# Learned estimates of DFT results for possibly hypothetical materials

We ran ML-r2SCAN+rVV10 with HSE06 band edges on R-3 CaSnF$_{6}$(01-12)/Ibam SiS$_{2}$(100) and found that its conduction band lineup (CaSnF$_{6}$ measured from SiS$_{2}$) is -0.20 eV. We ran ML-r2SCAN+rVV10 with HSE06 band edges on P6$_{3}$mc CdSe(10-10)/I-42m Cu$_{2}$HgGeS$_{4}$(110), lattice match 3 and found that its conduction band lineup (CdSe measured from Cu$_{2}$HgGeS$_{4}$) is 0.05 eV. We ran ML-r2SCAN+rVV10 with HSE06 band edges on P2$_{1}$/c TaON(100)/P2/c ScTaO$_{4}$(110) and found that its conduction band lineup (TaON measured from ScTaO$_{4}$) is -1.55 eV. When R-3m Ba$_{2}$PCl(0001)/I-42d AgAlSe$_{2}$(101) is calculated with ML-r2SCAN+rVV10 with HSE06 band edges, the conduction band lineup (Ba$_{2}$PCl measured from AgAlSe$_{2}$) is 0.83 eV. When R-3m KBiS$_{2}$(10-11)/F-43m SiC(110) is calculated with ML-r2SCAN+rVV10 with HSE06 band edges, the conduction band lineup (KBiS$_{2}$ measured from SiC) is -0.50 eV. We ran ML-r2SCAN+rVV10 with HSE06 band edges on Pnma ThS2(001) on R-3c IrF3(0001) and found that its conduction band lineup (ThS$_{2}$ measured from IrF$_{3}$) is -0.99 eV. We ran ML-r2SCAN+rVV10 with HSE06 band edges on Pbca HfO$_{2}$(010)/Fm-3m PbSe(100) and found that its conduction band lineup (HfO$_{2}$ measured from PbSe) is 2.13 eV. We ran ML-r2SCAN+rVV10 with HSE06 band edges on I-43d Bi$_{4}$Ge$_{3}$O$_{12}$(100)/P6$_{3}$/mmc MoSe$_{2}$(0001) and found that its conduction band lineup (Bi$_{4}$Ge$_{3}$O$_{12}$ measured from MoSe$_{2}$) is 0.99 eV. We ran ML-r2SCAN+rVV10 with HSE06 band edges on F-43m ZnS(110) on Fm-3m CdF2(110) and found that its conduction band lineup (ZnS measured from CdF$_{2}$) is 1.87 eV. When F-43m AlP(110) on R-3c AlF3(01-12) is calculated with ML-r2SCAN+rVV10 with HSE06 band edges, the conduction band lineup (AlP measured from AlF$_{3}$) is -2.32 eV. We ran ML-r2SCAN+rVV10 with HSE06 band edges on Imm2 SrSi$_{6}$N$_{8}$(100)/P-6m2 GaSe(0001) and found that its conduction band lineup (SrSi$_{6}$N$_{8}$ measured from GaSe) is 1.25 eV. We ran ML-r2SCAN+rVV10 with HSE06 band edges on I-42m Cu$_{2}$ZnGeSe$_{4}$(001)/I-42d CuPN$_{2}$(100) and found that its conduction band lineup (Cu$_{2}$ZnGeSe$_{4}$ measured from CuPN$_{2}$) is -1.88 eV. When Fm-3m CrN(100)/Immm CsO(010) is calculated with ML-r2SCAN+rVV10 with HSE06 band edges, the conduction band lineup (CrN measured from CsO) is -1.36 eV. We ran ML-r2SCAN+rVV10 with HSE06 band edges on P-3m1 CaMg$_{2}$Sb$_{2}$(0001)/Pnnm RuP$_{2}$(010) and found that its conduction band lineup (CaMg$_{2}$Sb$_{2}$ measured from RuP$_{2}$) is 0.82 eV. We ran ML-r2SCAN+rVV10 with HSE06 band edges on F-43m ZnSe(110)/Fm-3m GeTe(100) and found that its conduction band lineup (ZnSe measured from GeTe) is 0.58 eV. When P2$_{1}$ AsS$_{2}$(100)/I-42d MgGeP$_{2}$(001) is calculated with ML-r2SCAN+rVV10 with HSE06 band edges, the conduction band lineup (AsS$_{2}$ measured from MgGeP$_{2}$) is -0.25 eV. When I-42d CdSnP$_{2}$(101)/P6$_{3}$22 BaAl$_{2}$O$_{4}$(10-10) is calculated with ML-r2SCAN+rVV10 with HSE06 band edges, the conduction band lineup (CdSnP$_{2}$ measured from BaAl$_{2}$O$_{4}$) is -1.78 eV. We ran ML-r2SCAN+rVV10 with HSE06 band edges on Fm-3m CaF$_{2}$(111)/Immm Sr$_{2}$PdO$_{3}$(001) and found that its conduction band lineup (CaF$_{2}$ measured from Sr$_{2}$PdO$_{3}$) is 2.42 eV. We ran ML-r2SCAN+rVV10 with HSE06 band edges on Pnma CaTiO$_{3}$(001)/Pnma LaGaO$_{3}$(001) and found that its conduction band lineup (CaTiO$_{3}$ measured from LaGaO$_{3}$) is -1.72 eV. When P42/mnm MgF2(100) on P63mc BeO(10-10) is calculated with ML-r2SCAN+rVV10 with HSE06 band edges, the conduction band lineup (MgF$_{2}$ measured from BeO) is -2.74 eV. When Cmce LaOS(110)/P-42$_{1}$m AgYTe$_{2}$(001) is calculated with ML-r2SCAN+rVV10 with HSE06 band edges, the conduction band lineup (LaOS measured from AgYTe$_{2}$) is 0.86 eV. We ran ML-r2SCAN+rVV10 with HSE06 band edges on Fm-3m LaN(100)/Fm-3m CaO(100) and found that its conduction band lineup (LaN measured from CaO) is -2.38 eV. When P4/nmm BaHBr(001)/Fm-3m CaS(100) is calculated with ML-r2SCAN+rVV10 with HSE06 band edges, the conduction band lineup (BaHBr measured from CaS) is 0.31 eV. We ran ML-r2SCAN+rVV10 with HSE06 band edges on C2/m BaBiO$_{3}$(10-1)/Fdd2 Sr$_{3}$P$_{4}$(100), lattice match 3 and found that its conduction band lineup (BaBiO$_{3}$ measured from Sr$_{3}$P$_{4}$) is -1.15 eV.